ML estimates for real and hypothetical materials.

With ML-DFT-r2SCAN, we obtain for the (10-12) surface of LaCo3Ge2 in P63/mmc a r²SCAN ΔE_ads(F) of -2.10 eV.
With ML-RPBE, we obtain for the (11-20) surface of Al6Cu4Ni27 in P63/m an energy of hydrogen adsorption with the revised Perdew–Burke–Ernzerhof (RPBE) functional of -0.59 eV.
Calculations on the (010) surface of Be7Ni2Pd9 in #65 with ML-DFT-r2SCAN yield a r²SCAN ΔE_ads(N) of 0.85 eV.
With ML-RPBE, we obtain for the (010) surface of As2Ni4Rb in #65 an energy of hydrogen adsorption with the revised Perdew–Burke–Ernzerhof (RPBE) functional of 0.25 eV.
Calculations on the (411) surface of Al3SbZr4 in #140 with ML-DFT-r2SCAN yield a ΔE_CO* (r2SCAN) of -2.98 eV.
With ML-DFT-r2SCAN, we obtain for the (001) surface of Al4CaNi in #51 a ΔE_CO* (r2SCAN) of -1.45 eV.
With ML-RPBE, we obtain for the (100) surface of Au2CdSn in P21/m an energy of hydrogen adsorption with the revised Perdew–Burke–Ernzerhof (RPBE) functional of 0.39 eV.
Calculations on the (0001) surface of N7ScTi5 in #166 with ML-RPBE yield an energy of hydrogen adsorption with the revised Perdew–Burke–Ernzerhof (RPBE) functional of -0.75 eV.
Calculations on the (11-20) surface of Al4Cu9Sr in #161 with ML-RPBE yield an energy of chlorine adsorption with the revised Perdew–Burke–Ernzerhof (RPBE) functional of -2.02 eV.
Calculations on the (100) surface of CCo4Fe4 in #139 with ML-DFT-r2SCAN yield a ΔE_COOH* (r2SCAN) of -1.64 eV.
Calculations on the (001) surface of Au2IrSc3 in #123 with an ML model of the study of adsorption in HSE06 (starting from r²SCAN+rVV10's structures) yield an adsorption energy E_ads of CO calculated with the HSE06 hybrid functional of -2.29 eV.
Calculations on the (201) surface of CaO4Os in #65 with an ML model of the study of adsorption in HSE06 (starting from r²SCAN's structures) yield an adsorption energy E_ads of CO calculated with the HSE06 hybrid functional of -0.70 eV.
With ML-DFT-r2SCAN, we obtain for the (110) surface of La4Ni7Ru5Sr2 in #225 a ΔE_OOH* (r2SCAN) of 1.39 eV.
Calculations on the (001) surface of La5Pd6 in #65 with ML-RPBE yield an energy of nitrogen adsorption with the revised Perdew–Burke–Ernzerhof (RPBE) functional of -0.76 eV.
With ML-RPBE, we obtain for the (001) surface of CoN2O2S2 in #12 a RPBE Ead(OOH) of 4.57 eV.
With ML-DFT-r2SCAN, we obtain for the (001) surface of Cu3Ir8Rh in #123 a r²SCAN ΔE_ads(F) of -0.45 eV.